Estimates, from a fitted model

Columns: ML-estimated Debye temperature [kelvins]; ML-estimated formation enthalpy [eV/atom]; ML-estimated volume per atom [Å³/atom]; ML-estimated bulk modulus [GPa]
BaCu2PbS4: 239, -0.8, 23.3, 51
BaRh1.94Ir0.06P2: 293, -1.0, 19.53, 86
TiO12 (Fm-3m): 299, -0.47, 14.22, 15.8
HfTaTi: 174, -0.04, 19.43, 117
Ba0.09Sr0.91Sn3: 192, -0.48, 28.7, 39.6
INb: 160, -0.42, 27.3, 36.0
SrNi2N2: 370, -0.43, 13.88, 93
Hf0.75Sc0.25: 245, -0.09, 22.7, 88
Al2Fe5Sn: 385, -0.17, 13.43, 122
NiTe0.2S1.8: 369, -0.38, 16.45, 76
Sr2CuTe0.2Mo0.8O6: 384, -2.4, 12.42, 129
HgRbS3Yb: 177, -1.4, 26.0, 35.1
CNb2Ni: 413, -0.44, 13.15, 220
MnAlCu1.5Ag0.5: 317, -0.14, 13.98, 105
Al0.11Ga1.89O3: 566, -2.3, 10.43, 186
AgFe2Ga: 277, 0.01, 13.96, 124